Estimates for ideal, clean interfaces

Calculations on W(110) [Im$\bar{3}$m] on Nb$_5$Si$_3$(101) [I4/mcm] with estimated r²SCAN+rVV10 yield an interfacial work of separation of 4.63 J/m^2.
Calculations on Pm-3m TmMg(110) on R-3m Sr3P2O8(01-12) with estimated r²SCAN+rVV10 (remark: this method failed a lab check: work of separation) yield an interfacial work of separation of 1.29 J/m^2.